Estimates for ideal, clean interfaces

According to ML-r²SCAN+rVV10, Sc3InN(100)/Co2FeGa(100) has a work of separation of 3.64 J/m².